Rough figures, taken from calculations and perturbed at random

{"compound": "4H-SiC", "system": "complex of B occupying one C site and the C_i defect at nearest-neighbour separation", "method": "approximate HSE06", "remark": "B_C–C_i(+2) has rearranged away from the named sites; B_C–C_i(+1) has rearranged away from the named sites", "transition level above valence band (+2/+1) [eV]": 2.01}
{"compound": "monoclinic ZrO2", "space_group": "P21/c", "system": "Ge on the Zr sublattice next to Ge substituting for Zr", "method": "approximate HSE06", "E_B (neutral) [eV]": 0.66}
{"compound": "GeO2", "space_group": "P3121", "system": "interstitial Ar diffusion, α-quartz, charge 0", "method": "approximate r2SCAN", "migration energy (along [0 0 1]) [eV]": 0.14}
{"compound": "YF3", "space_group": "Pnma", "system": "interstitial Ta atom in charge state +2, orthorhombic, unpaired electrons: 1", "method": "approximate r2SCAN", "migration barrier (along [0 1 0]) [eV]": 1.6}